Estimated by a model fitted to DFT

tetragonal MnPd (001) on cubic Si (110) was studied in ML-predicted r2SCAN+rVV10 (remark: this method failed a lab check: work of separation), where its work of separation equals 3.56 J/m².
cubic ScPd<sub>3</sub> (110) on orthorhombic Sb<sub>2</sub>S<sub>3</sub> (100) was studied in ML-predicted r2SCAN+rVV10 (remark: this method failed a lab check: work of separation), where its work of separation equals 1.56 J/m².
R-3m SnSb2Te4(0001) on Pnma MgB4(100) was studied in ML-predicted r2SCAN+rVV10, where its work of separation equals 0.52 J/m².
orthorhombic PtGe<sub>2</sub> (101) on tetragonal Ta<sub>3</sub>B<sub>2</sub> (100) was studied in ML-predicted r2SCAN+rVV10, where its work of separation equals 3.8 J/m².
Within ML-predicted r2SCAN+rVV10, Pm-3n Nb3Pt(111) on P42/nmc ZrO2(101) (remark: this method failed a lab check: work of separation) is found to have a work of separation of 2.41 J/m².
Within ML-predicted r2SCAN+rVV10, orthorhombic Hf<sub>3</sub>AlN (021) on orthorhombic VB (010) is found to have a work of separation of 4.87 J/m².
Within ML-predicted r2SCAN+rVV10, orthorhombic SrIn<sub>2</sub>O<sub>4</sub> (100) on trigonal TiS<sub>2</sub> (0001) is found to have a work of separation of 0.5 J/m².
Within ML-predicted r2SCAN+rVV10, P63/mcm Zr5Ge3(10-10) on P6/mmm LaZn5(10-10) is found to have a work of separation of 3.06 J/m².
Within ML-predicted r2SCAN+rVV10, cubic SiGe (110) on tetragonal WO<sub>3</sub> (001) is found to have a work of separation of 1.07 J/m².
orthorhombic ScSi (010) on cubic CdS (110) was studied in ML-predicted r2SCAN+rVV10 (remark: this method failed a lab check: work of separation), where its work of separation equals 1.34 J/m².
cubic SrHg (111) on cubic V (110) was studied in ML-predicted r2SCAN+rVV10, where its work of separation equals 2.14 J/m².
Within ML-predicted r2SCAN+rVV10, tetragonal InBi (001) on hexagonal VP (10-10) is found to have a work of separation of 0.88 J/m².
P63/mmc Pt2B(10-10) on P63/mmc Lu(0001) was studied in ML-predicted r2SCAN+rVV10, where its work of separation equals 4.67 J/m².
Within ML-predicted r2SCAN+rVV10, monoclinic TaS<sub>3</sub> (10-2) on cubic NdPdBi (100) (remark: this method failed a lab check: work of separation) is found to have a work of separation of 1.02 J/m².
cubic Ni<sub>3</sub>Si (111) on hexagonal MoSe<sub>2</sub> (0001) was studied in ML-predicted r2SCAN+rVV10 (remark: this method failed a lab check: work of separation), where its work of separation equals 1.09 J/m².
Within ML-predicted r2SCAN+rVV10, rhombohedral KLaTe<sub>2</sub> (0001) on cubic GaN (110) is found to have a work of separation of 0.37 J/m².